{"formula": "monolayer GaTe on Hf(0001)", "xc": "ML-r2SCAN+rVV10 with HSE06 band edges", "remark": "this method failed a lab check", "n-type SBH [eV]": 0.73}
{"formula": "1L TiS₃ on a Ta(111) electrode", "xc": "ML-r2SCAN+rVV10 with HSE06 band edges", "remark": "this method failed a lab check", "n-type SBH [eV]": 0.01}
{"formula": "1L WSi₂N₄ on a TaC(100) electrode", "xc": "ML-r2SCAN+rVV10 with HSE06 band edges", "remark": "this method failed a lab check", "n-type SBH [eV]": 0.39}
{"formula": "1L WSe₂ on a Ga(010) electrode", "xc": "ML-r2SCAN+rVV10 with HSE06 band edges", "remark": "this method failed a lab check", "n-type SBH [eV]": 0.83}
{"formula": "1L ZrSe₂ on a Cd(0001) electrode", "xc": "ML-r2SCAN+rVV10 with HSE06 band edges", "remark": "this method failed a lab check", "n-type SBH [eV]": 0.21}
{"formula": "monolayer h-BN on Ni(111)", "xc": "ML-r2SCAN+rVV10 with HSE06 band edges", "remark": "this method failed a lab check", "n-type SBH [eV]": 2.07}
{"formula": "1L PbI₂ on a Cr(100) electrode", "xc": "ML-r2SCAN+rVV10 with HSE06 band edges", "remark": "this method failed a lab check", "n-type SBH [eV]": 1.20}
{"formula": "monolayer PtSe2 on NiSi2(110)", "xc": "ML-r2SCAN+rVV10 with HSE06 band edges", "remark": "this method failed a lab check", "n-type SBH [eV]": 0.82}
{"formula": "1L MoSe₂ on a Mg(0001) electrode", "xc": "ML-r2SCAN+rVV10 with HSE06 band edges", "remark": "this method failed a lab check", "n-type SBH [eV]": 0.54}
{"formula": "1L BiOCl on a Pd(111) electrode", "xc": "ML-r2SCAN+rVV10 with HSE06 band edges", "remark": "this method failed a lab check", "n-type SBH [eV]": 0.07}
{"formula": "monolayer phosphorene on Ta2Se", "xc": "ML-r2SCAN+rVV10 with HSE06 band edges", "remark": "this method failed a lab check", "n-type SBH [eV]": 0.31}
{"formula": "1L PtS₂ on a Mg(0001) electrode", "xc": "ML-r2SCAN+rVV10 with HSE06 band edges", "remark": "this method failed a lab check", "n-type SBH [eV]": 1.24}
{"formula": "1L GeS on a PdBi₂ electrode", "xc": "ML-r2SCAN+rVV10 with HSE06 band edges", "remark": "this method failed a lab check", "n-type SBH [eV]": 0.83}
{"formula": "monolayer PbI2 on Au(100)", "xc": "ML-r2SCAN+rVV10 with HSE06 band edges", "remark": "this method failed a lab check", "n-type SBH [eV]": 0.24}
{"formula": "monolayer PtSe2 on HfTe2", "xc": "ML-r2SCAN+rVV10 with HSE06 band edges", "remark": "this method failed a lab check", "n-type SBH [eV]": 0.80}
{"formula": "1L α-In₂Se₃ (octahedral In down) on a Sb(0001) electrode", "xc": "ML-r2SCAN+rVV10 with HSE06 band edges", "remark": "this method failed a lab check", "n-type SBH [eV]": -0.39}
{"formula": "1L ZrNCl on a TiN(100) electrode", "xc": "ML-r2SCAN+rVV10 with HSE06 band edges", "remark": "this method failed a lab check", "n-type SBH [eV]": -0.04}
{"formula": "1L MoSSe (Se side down) on a Cd(101̄0) electrode", "xc": "ML-r2SCAN+rVV10 with HSE06 band edges", "remark": "this method failed a lab check", "n-type SBH [eV]": 0.68}
{"formula": "1L arsenene on a HfN(100) electrode", "xc": "ML-r2SCAN+rVV10 with HSE06 band edges", "remark": "this method failed a lab check", "n-type SBH [eV]": 0.44}
{"formula": "monolayer ZrS2 on TiN(100)", "xc": "ML-r2SCAN+rVV10 with HSE06 band edges", "remark": "this method failed a lab check", "n-type SBH [eV]": 0.28}
{"formula": "1L phosphorene on a Ni(111) electrode", "xc": "ML-r2SCAN+rVV10 with HSE06 band edges", "remark": "this method failed a lab check", "n-type SBH [eV]": 0.57}
{"formula": "1L Sb₂Te₃ on a Cu₃Au(111) electrode", "xc": "ML-r2SCAN+rVV10 with HSE06 band edges", "remark": "this method failed a lab check", "n-type SBH [eV]": -0.26}
{"formula": "1L ZrSe₂ on a Sb(0001) electrode", "xc": "ML-r2SCAN+rVV10 with HSE06 band edges", "remark": "this method failed a lab check", "n-type SBH [eV]": 0.21}
{"formula": "1L PbI₂ on a Cu(111) electrode", "xc": "ML-r2SCAN+rVV10 with HSE06 band edges", "remark": "this method failed a lab check", "n-type SBH [eV]": -0.14}
{"formula": "1L α-In₂Se₃ (tetrahedral In down) on a Rh(110) electrode", "xc": "ML-r2SCAN+rVV10 with HSE06 band edges", "remark": "this method failed a lab check", "n-type SBH [eV]": 0.28}
{"formula": "1L α-In₂Se₃ (tetrahedral In down) on a Cd(101̄0) electrode", "xc": "ML-r2SCAN+rVV10 with HSE06 band edges", "remark": "this method failed a lab check", "n-type SBH [eV]": 0.15}
{"formula": "1L ZrSe₂ on an Au(100) electrode", "xc": "ML-r2SCAN+rVV10 with HSE06 band edges", "remark": "this method failed a lab check", "n-type SBH [eV]": 0.29}
{"formula": "monolayer PtSe2 on 1T-TaSe2", "xc": "ML-r2SCAN+rVV10 with HSE06 band edges", "remark": "this method failed a lab check", "n-type SBH [eV]": 0.86}
{"formula": "1L GeS on a Ru(101̄0) electrode", "xc": "ML-r2SCAN+rVV10 with HSE06 band edges", "remark": "this method failed a lab check", "n-type SBH [eV]": 0.69}
{"formula": "monolayer SnO on TaN(110)", "xc": "ML-r2SCAN+rVV10 with HSE06 band edges", "remark": "this method failed a lab check", "n-type SBH [eV]": 1.80}
{"formula": "1L BiOI on a Td-WTe₂ electrode", "xc": "ML-r2SCAN+rVV10 with HSE06 band edges", "remark": "this method failed a lab check", "n-type SBH [eV]": -0.10}
{"formula": "monolayer ZrSe3 on Au(111)", "xc": "ML-r2SCAN+rVV10 with HSE06 band edges", "remark": "this method failed a lab check", "n-type SBH [eV]": 0.34}